Predictions of a model fitted to DFT for known or invented materials (not first-principles results).

Task: estimate the ML-r²SCAN result for amorphous B53Si30Ba17 oxynitride with 21% N (remark: a learned potential made the glass).
Answer: static relative permittivity 6.65

Q: What does ML-r²SCAN give for amorphous Y40Si35Zr25 oxide (remark: a learned potential made the glass)?
A: The static relative permittivity is 13.9.

Task: estimate the ML-r²SCAN result for a-(Al2O3)0.53(Li2O)0.209(SrO)0.261 (remark: a learned potential made the glass).
Answer: static relative permittivity 8.8

Task: estimate the ML-r²SCAN result for a-(La2O3)0.342(ZrO2)0.349(SiO2)0.309 (remark: a learned potential made the glass).
Answer: static relative permittivity 19.7

Q: What does ML-r²SCAN give for a-(Sc2O3)0.84(Li2O)0.16 (remark: a learned potential made the glass)?
A: The static relative permittivity is 18.6.

Task: estimate the ML-r²SCAN result for a-(Ga2O3)0.467(ZrO2)0.326(TiO2)0.193(B2O3)0.015 (remark: a learned potential made the glass).
Answer: static relative permittivity 15.2

Q: What does ML-r²SCAN give for a-(WO3)0.53(ZnO)0.47 (remark: a learned potential made the glass)?
A: The static relative permittivity is 11.2.

Task: estimate the ML-r²SCAN result for a-(SiO2)0.802(Na2O)0.198 (remark: a learned potential made the glass).
Answer: static relative permittivity 5.33

Task: estimate the ML-r²SCAN result for amorphous Zr77Fe23 oxynitride with 36% N (remark: a learned potential made the glass).
Answer: static relative permittivity 26.3

Task: estimate the ML-r²SCAN result for a-(TeO2)0.919(La2O3)0.081 (remark: a learned potential made the glass).
Answer: static relative permittivity 21.0

Q: What does ML-r²SCAN give for a-Al0.64Si0.32La0.04O0.511N0.766 (remark: a learned potential made the glass)?
A: The static relative permittivity is 10.1.

Q: What does ML-r²SCAN give for a-(SiO2)0.75(B2O3)0.238(Y2O3)0.013 (remark: a learned potential made the glass)?
A: The static relative permittivity is 3.80.

Task: estimate the ML-r²SCAN result for a-(In2O3)0.263(Ga2O3)0.241(ZnO)0.376(HfO2)0.12 (remark: a learned potential made the glass).
Answer: static relative permittivity 14.5

Task: estimate the ML-r²SCAN result for a-Ti0.62Zr0.38O1.455N0.364 (remark: a learned potential made the glass).
Answer: static relative permittivity 30.7

Q: What does ML-r²SCAN give for a-Si35N30H29B6 (2.419 g/cm3) (remark: a learned potential made the glass)?
A: The static relative permittivity is 8.1.

Q: What does ML-r²SCAN give for amorphous In83Y17 oxide (remark: a learned potential made the glass)?
A: The static relative permittivity is 16.5.